Estimates, from a fitted model

For each compound: ML-estimated Debye characteristic temperature [K]; ML-estimated melting point [K]; ML-estimated thermal conductivity [W m⁻¹ K⁻¹]; ML-estimated bulk modulus [GPa]
Ag<sub>7.92</sub>K<sub>0.08</sub>GeS<sub>6</sub> | 170 1100 0.26 50
Tm<sub>2</sub>Ru<sub>2</sub>O<sub>7</sub> | 460 2000 3.6 200
Tm0.1Mo0.9 | 380 2400 62 220
Ti<sub>4</sub>Sb<sub>2</sub>O | 290 1800 2.4 120
ZnAsS3 | 250 830 1.5 30
ScPd<sub>5</sub>Si<sub>2</sub> | 300 1600 11 170
ZrCoAs | 440 2000 7.8 170
Co<sub>2.456</sub>Au<sub>0.4928</sub>Ag<sub>0.2112</sub>Ge<sub>0.84</sub> | 330 1300 11 170